Estimated by a model fitted to DFT

Task: estimate the ML-predicted HSE06 result for Re in place of one Zr atom paired with substitutional Y on the Zr sublattice in m-ZrO2 (remark: shallow levels aren't counted).
Answer: ε(+1/0) referenced to the valence band edge 2.99 eV